# Surrogate-model predictions for real and hypothetical materials

With ML-r2SCAN shifted to the HSE06 gap, we obtain for NdY3Sc4O12 [Pm] a n(0) of 2.0. Calculations on the (1-14) surface of C21H19P [P1] with ML-r2SCAN yield a predicted electronic band gap of the surface of 3.1 eV. With ML-r2SCAN, we obtain for orthorhombic Y2Cu2Al3 [Cmcm, orthorhombic] a lowest plasmon frequency of 14 eV. With ML-r2SCAN, we obtain for monoclinic Ba9Sc2Zn9Ge13 [C2/m, monoclinic] an imaginary part of the interband dielectric function at 2 eV of 19. With ML-r2SCAN, we obtain for monoclinic Lu3O4F [C2/m, monoclinic] a volume of 13 Å^3/atom. Calculations on monoclinic N14H19IO [P2_1/m, monoclinic] with ML-r2SCAN + SOC yield a valence-band spin-splitting strength αv of 0.000 eV Å. With ML-r2SCAN, we obtain for monoclinic MnAsTe [P2_1/c, monoclinic] an E_coh with spin-orbit coupling of 3.0 eV atom⁻¹. With ML-r2SCAN, we obtain for trigonal Sc4MgB4ON2 [P-3m1, trigonal] a density of 3.9 g/cm3. Calculations on tetragonal Na2WSe4 [I-42m, tetragonal] with ML-r2SCAN + SOC yield a SOC-induced valence-band spin splitting of 0.2 meV. With ML-r2SCAN+U+rVV10, we obtain for MgCl2 [R-3m] an effective hole mass for density of states calculations of 6 m0. With ML-r2SCAN+U, we obtain for rhombohedral Li3Al3Ni4Sn11O10 [R3m, rhombohedral] a largest atom-resolved magnetic moment of 0.4 μ_B. Calculations on trigonal RbNaSeF6 [P312, trigonal] with ML-r2SCAN + SOC yield a spin-orbit-induced spin splitting in the conduction band of 19 meV. With ML-r2SCAN, we obtain for SrNiSn [C2/m] a Debye temp. of 224 K. With ML-r2SCAN+rVV10, we obtain for tetragonal SrCdZn2Se4 [I-42m, tetragonal] a single-crystal elastic constant C11 of 78 GPa. Calculations on trigonal K5VO4F2 [P-3m1, trigonal] with ML-r2SCAN + SOC yield a valence-band spin-splitting strength αv of 0.000 eV Å. Calculations on monoclinic ordered ScRu2Ga0.5Al0.5 [C2, monoclinic] with ML-r2SCAN yield a transverse contraction ratio of 0.32. Calculations on C20H14CdN16S2 [P-1] with ML-r2SCAN+rVV10 yield a predicted smallest valence-to-conduction band separation at the same k-point of 3.0 eV. Calculations on monoclinic Tl5H20Pt6I9 [C2/m, monoclinic] with ML-r2SCAN+rVV10 shifted to the HSE06 gap yield a direct contribution to the absorption coefficient at 589 nm of 0 per μm. Calculations on α-(O2)AuF6 with ML-r2SCAN+rVV10 shifted to the HSE06 gap yield a birefringence value (Δn) at λ = 589 nm of 1.3. Calculations on cubic TaMn [Fm-3m, cubic] with ML-r2SCAN yield an imaginary part of the interband dielectric function at 1.5 eV of 27. Calculations on orthorhombic Mn20Al3Au2C10 [Amm2, orthorhombic] with ML-r2SCAN yield a wavelength of the reflectance dip of 463 nm. Calculations on orthorhombic Hf3Ni5 [Cmcm, orthorhombic] with ML-r2SCAN yield an imaginary part of the interband dielectric function at 3 eV of 15. With ML-r2SCAN+rVV10, we obtain for Li2Lu9CuSi3Se21 [P21/m] a CB1–CB2 separation of 0.1 eV. Calculations on Sc2Pt2Cu3Al [Cm] with ML-r2SCAN yield a predicted band gap with SOC of 0.0 eV.